Surrogate-model predictions

surrogate HSE06 run on wurtzite GaN, Ga–Se complex (Gaᵢ–Se_{N}) (remark: shallow levels aren't counted) finished: charge-state transition level (4+/2+) referenced to the VBM = 1.5 eV
ML-HSE06 run on diamond cubic Si, Na–H complex (Na_{Si}–H_{Si}) (remark: shallow levels aren't counted) finished: charge-state transition level (1+/0) referenced to the VBM = 0.01 eV
estimated HSE06 run on anatase TiO₂, Zn–Re complex (Zn_{Ti}–Re_{Ti}) (remark: shallow levels aren't counted) finished: charge-state transition level (0/1−) referenced to the VBM = 3.31 eV
estimated HSE06 run on baddeleyite-type HfO₂, Ti–Nb complex (Ti_{Hf}–Nb_{Hf}) (remark: shallow levels aren't counted) finished: charge-state transition level (1+/0) referenced to the VBM = 3.48 eV